Estimated by a model fitted to DFT

{"compound": "dihafnium silicide (211) (I4/mcm) grown on strontium fluoride (111) (Fm-3m)", "method": "surrogate r2SCAN+rVV10", "remark": "this method failed a lab check: work of separation", "work of separation [J/m²]": 0.96}
{"compound": "tungsten carbide (10-10) (P-6m2) grown on zinc gallate (100) (Fd-3m)", "method": "surrogate r2SCAN+rVV10", "remark": "this method failed a lab check: work of separation", "work of separation [J/m²]": 1.8}